Machine-learning estimates for known or invented materials (not simulated directly):

Within ML-DFT (r2SCAN), HgTeO₄ (space group Pmn2₁, #31) is found to have a static dielectric constant of 14.4.

Within ML-r²SCAN+rVV10 with HSE06 band edges, the LiI(111) [Fm-3m]/SnO₂(101) [P4₂/mnm] interface is found to have a valence offset (film less substrate) of 2.15 eV.